Machine-learning estimates for materials that may not exist

## AcNbO<sub>4</sub> (0 1 0) (Pm)
ML-r2SCAN meta-GGA results
ionization potential: 6.41 eV

## BiCl<sub>4</sub>K (1 0 0) (P2/c)
ML-r2SCAN meta-GGA results
ionization potential: 7.38 eV

## P<sub>2</sub>SrTh (1 0 1) (I4<sub>1</sub>/amd)
ML-r2SCAN+D4 results
ionization potential: 3.61 eV

## BaO<sub>12</sub>Ti<sub>6</sub> (1 1 -1) (C2/m)
ML-r2SCAN+U results
ionization potential: 3.68 eV

## Na2Ag2CaCl6 (C2/m), (40-1) surface
ML-r2SCAN+rVV10 results
ionization potential: 6.45 eV

## K<sub>2</sub>La(NO<sub>3</sub>)<sub>5</sub>·2H<sub>2</sub>O (1 1 0) (Fdd2)
ML-r2SCAN meta-GGA results
ionization potential: 7.17 eV

## B<sub>2</sub>BeC<sub>2</sub> (10-11) (P-3m1)
ML-r2SCAN+rVV10 results
ionization potential: 4.55 eV

## As<sub>4</sub>O<sub>7</sub>Se (0 1 -1) (P-1)
ML-r2SCAN+rVV10 results
ionization potential: 6.28 eV

## Sc2CCl2 (R-3m), (0001) surface
ML-r2SCAN+rVV10 results
ionization potential: 6.13 eV

## GaLuO<sub>3</sub> (1 2 1) (Pnma)
ML-r2SCAN meta-GGA results
ionization potential: 6.64 eV

## Zr2TiGeO8 (I-42m), (100) surface
ML-r2SCAN meta-GGA results
ionization potential: 7.53 eV

## KGe2(AsO4)3 (R-3), (11-26) surface
ML-r2SCAN meta-GGA results
ionization potential: 7.47 eV

## TlLaTeSe (P-1), (112) surface
ML-r2SCAN meta-GGA results
ionization potential: 4.84 eV

## BaS<sub>4</sub>SnZn (0 1 0) (Fdd2)
ML-r2SCAN meta-GGA results
ionization potential: 5.80 eV

## K3Mg2AsS6 (C2/m), (131) surface
ML-r2SCAN meta-GGA results
ionization potential: 4.60 eV

## Bi6TiV2O16 (C2), (10-1) surface
ML-r2SCAN+rVV10 results
ionization potential: 6.20 eV

## FFeHO<sub>4</sub>Ta (0 1 1) (P2<sub>1</sub>2<sub>1</sub>2<sub>1</sub>)
ML-r2SCAN+U+rVV10 results
ionization potential: 7.33 eV

## O<sub>9</sub>RuS<sub>3</sub> (1 0 3) (P-4)
ML-r2SCAN+rVV10 results
ionization potential: 6.49 eV

## YSiCN (P63mc), (10-10) surface
ML-r2SCAN meta-GGA results
ionization potential: 3.82 eV

## Br<sub>3</sub>Ca<sub>3</sub>LiSe<sub>4</sub>Si (11-20) (P3m1)
ML-r2SCAN meta-GGA results
ionization potential: 5.43 eV

## Se<sub>3</sub>Y<sub>2</sub> (0001) (R-3m)
ML-r2SCAN+rVV10 results
ionization potential: 6.99 eV

## O<sub>6</sub>SeSr<sub>2</sub>Zn (0 1 0) (Pca2<sub>1</sub>)
ML-r2SCAN meta-GGA results
ionization potential: 6.09 eV

## BaFPZn (1 0 2) (P4/nmm)
ML-r2SCAN meta-GGA results
ionization potential: 3.42 eV

## I<sub>6</sub>Li<sub>3</sub>Sc (2-1-12) (P31m)
ML-r2SCAN+rVV10 results
ionization potential: 6.45 eV

## GdInO<sub>9</sub>P<sub>2</sub>Si (2 0 -1) (C2/m)
ML-r2SCAN meta-GGA results
ionization potential: 6.35 eV

## Al<sub>2</sub>Sb<sub>2</sub>SnTe (10-10) (P3m1)
ML-r2SCAN+rVV10 results
ionization potential: 4.89 eV

## Cs<sub>2</sub>F<sub>5</sub>GdHRb (1 1 0) (I4mm)
ML-r2SCAN meta-GGA results
ionization potential: 4.22 eV

## NaZn2AlTe4 (I-42m), (001) surface
ML-r2SCAN+rVV10 results
ionization potential: 5.42 eV

## AuSc3O6 (P-1), (103) surface
ML-r2SCAN meta-GGA results
ionization potential: 6.56 eV

## BBeCCaN (2 0 1) (P4/mbm)
ML-r2SCAN meta-GGA results
ionization potential: 3.39 eV

## Cr<sub>3</sub>Mn<sub>4</sub>O<sub>15</sub>V<sub>2</sub> (1 1 1) (C2)
ML-r2SCAN+U results
ionization potential: 5.72 eV

## Ca<sub>2</sub>Cs<sub>2</sub>Ir<sub>2</sub>O<sub>13</sub>Ti<sub>2</sub> (0 1 1) (P2<sub>1</sub>/c)
ML-r2SCAN meta-GGA results
ionization potential: 4.45 eV